ML-r2SCAN predicts that ZrPd3 on GaN(10-10) has an interface energy of 1.34 J/m².
ML-r2SCAN, without spin-orbit coupling, averaged at 300 K, over all directions gives MnAg₄Ge₂S₇ (Cc, no. 9) a mean hole mass of 2.86 mₑ.
ML-r2SCAN with HSE06's shift predicts that amorphous Si51Bi40Pb9 oxide (remark: a learned potential made the glass; this method failed a lab check) has a predicted Tauc gap of 4.11 eV.
ML-r2SCAN+rVV10 predicts that GaSe(0001) (P6̄m2) on a SrTiO₃(100) (Pm3̄m) substrate, lattice match 2 (remark: this method failed a lab check) has a work of separation of 0.36 J/m².
ML-PBEsol predicts that Ag₂CuLa (C2/c, no. 15) has a shear modulus of 22.8 GPa.
ML-r2SCAN+rVV10 predicts that dilute substitutional Se in carbon (P6₃/mmc, no. 194) has a heat of solution from its element of 3.70 eV.
an ML model of a dielectric-dependent hybrid with spin–orbit coupling predicts that the KTaO₃/KSbO₃ interface (substrate: LaAl₀.₇₅Sc₀.₂₅O₃(001)) (remark: this method failed a lab check) has a hole barrier from the first layer into the second of 0.20 eV.
ML-LDA gives Al₁₁Zr₄Si(113) surface (Pmmm, no. 47) a work function of 4.38 eV.
an ML model of a dielectric-dependent hybrid with spin–orbit coupling predicts that the AgNbₓSb₁₋ₓO₃ (x = 0.75)/Ca₀.₅Pb₀.₅Hf₀.₇₅Ti₀.₂₅O₃ interface (substrate: KTaO₃(001)) (remark: this method failed a lab check) has an electron barrier from the first layer into the second of 1.50 eV.
ML-r2SCAN+rVV10 gives HfS₂ monolayer supported on Zr(0001) a unrelaxed work of separation of 2.89 J/m².
ML-r2SCAN predicts that amorphous Ta71Y18Li11 oxide (remark: a learned potential made the glass) has a static dielectric constant of 18.4.
ML-r2SCAN predicts that SiSn₆BiPt₆Au₄(201̄) surface (Pm, no. 6) has a surface energy of 0.86 J/m².
ML-r2SCAN predicts that Tc₃Zr₄P₂CN₂ (P3̄m1, no. 164) has a bulk modulus of 244 GPa.
ML-r2SCAN+rVV10 gives a neutral Na vacancy in Na3NpV2S6 (C2/m) (Na-rich) a formation energy of 2.55 eV.
ML-r2SCAN+rVV10 with HSE06 band edges gives P63mc InN(10-10) on I-42d CuBSe2(101) a valence offset (film less substrate) of -0.70 eV.
ML-r2SCAN predicts that RhHf₂Sc (Immm, no. 71) has a predicted band gap of 0.00 eV.
ML-HSE06 with spin–orbit coupling gives the In₀.₂₅Ga₀.₇₅As₀.₆₈₇₅Sb₀.₃₁₂₅/AlAs₁₋ₓSbₓ (x = 0.5) interface (substrate: GaSb(001)) (remark: this method failed a lab check) an electron barrier from the first layer into the second of 0.80 eV.
ML-r2SCAN+rVV10 predicts that SnSe₂(0001) (P3̄m1) on a Mg₂Sn(110) (Fm3̄m) substrate, lattice match 2 (remark: this method failed a lab check) has a work of separation of 0.93 J/m².
ML-r2SCAN predicts that W₂Zn₄CoSi₄F₁₃ (P2₁/m, no. 11) has a shear modulus of 14.0 GPa.
ML-r2SCAN gives amorphous Al₂O₃ covered by Ca₃Ga (remark: a learned potential made the glass; this method failed a lab check) an effective work function of 3.24 eV.
ML-r2SCAN+rVV10 gives Y₂BiO₂(001) (I4/mmm) on a WC(101̄0) (P6̄m2) substrate (remark: this method failed a lab check) a work of separation of 3.60 J/m².
ML-r2SCAN+rVV10 with HSE06 band edges gives Rh substituting for Cd in CdAg₂SiTe₂Se₂ (C2, no. 5) (remark: further charges may be stable) a transition level above valence band (0/-1) of 0.84 eV.
ML-r2SCAN+rVV10 with HSE06 band edges gives AlP(110) (F4̄3m) on MgO(100) (Fm3̄m) a valence offset (film less substrate) of 2.10 eV.
ML-DD-RSH-CAM predicts that N substituting for O in Sc₂BaSi₃O₁₀ (P2₁/m, no. 11) (remark: further charges may be stable) has a transition level above valence band (0/-1) of 4.00 eV.
ML-r2SCAN predicts that In₄SiSb (C2/c, no. 15) has a plasma frequency of 5.06 eV.
ML-r2SCAN predicts that a Ca₂In/InAs(001) Schottky junction has an interface energy of -1.26 J/m².
ML-r2SCANh predicts that Ga₂₀CdCr₁₂Zn₃P₁₈Se₂₅ (P1, no. 1) has a static dielectric constant of 12.0.
ML-r2SCAN gives Mn₆Ge₇P₁₄(100) surface (C2/m, no. 12) a surface energy of 0.82 J/m².
ML-r2SCAN+D3 gives amorphous Sb19Ta6Al6Se58Te11 (remark: a learned potential made the glass) a formation energy of -0.29 eV/atom.
ML-HSE06 with spin–orbit coupling gives the In₀.₁₂₅Al₀.₁₈₇₅Ga₀.₆₈₇₅N/In₀.₂₅Al₀.₆₈₇₅Ga₀.₀₆₂₅N interface (substrate: In₀.₁₈₇₅Ga₀.₈₁₂₅N(0001)) (remark: this method failed a lab check) an electron barrier from the first layer into the second of 0.23 eV.
ML-r2SCAN+D3 gives a-Ga₀.₁₈Te₀.₁Se₀.₇₂ (remark: a learned potential made the glass) a formation energy of -0.20 eV/atom.
ML-r2SCAN+rVV10 predicts that FeYSe₃ (P2₁/m, no. 11) has a mean electron effective mass of 3.6 electron masses.